# Properties predicted by machine learning for materials that may not exist (not first-principles results)

a-Lu₀.₉Si₀.₁O₁.₅₅/1L molybdenum diselenide heterojunction | ML-r²SCAN with hybrid band edges (remark: a learned potential made the glass; this method failed a lab check) | conduction-band offset ΔE_c (insulator relative to the semiconductor) 2.76 eV
a-Zn₀.₅Lu₀.₅O₁.₀₇N₀.₁₂/gallium nitride heterojunction | ML-r²SCAN with hybrid band edges (remark: a learned potential made the glass; this method failed a lab check) | conduction-band offset ΔE_c (insulator relative to the semiconductor) 0.27 eV
a-HoO₁.₀₉N₀.₂₇/1L molybdenum diselenide heterojunction | ML-r²SCAN with hybrid band edges (remark: a learned potential made the glass; this method failed a lab check; 4f levels left out) | conduction-band offset ΔE_c (insulator relative to the semiconductor) 2.51 eV
a-DyO₀.₆N₀.₆/gallium nitride heterojunction | ML-r²SCAN with hybrid band edges (remark: a learned potential made the glass; this method failed a lab check; 4f levels left out) | conduction-band offset ΔE_c (insulator relative to the semiconductor) 0.42 eV
a-Si₀.₆Hf₀.₄O₂/gallium antimonide heterojunction | ML-r²SCAN with hybrid band edges (remark: a learned potential made the glass; this method failed a lab check) | conduction-band offset ΔE_c (insulator relative to the semiconductor) 3.25 eV
a-Ga₀.₆Hf₀.₄O₁.₇/gallium nitride heterojunction | ML-r²SCAN with hybrid band edges (remark: a learned potential made the glass; this method failed a lab check) | conduction-band offset ΔE_c (insulator relative to the semiconductor) 1.11 eV
a-Sc₀.₆Mg₀.₄O₁.₃/gallium nitride heterojunction | ML-r²SCAN with hybrid band edges (remark: a learned potential made the glass; this method failed a lab check) | conduction-band offset ΔE_c (insulator relative to the semiconductor) 1.60 eV
a-Y₂Zr₂O₇/4H-SiC heterojunction | ML-r²SCAN with hybrid band edges (remark: a learned potential made the glass; this method failed a lab check) | conduction-band offset ΔE_c (insulator relative to the semiconductor) 0.23 eV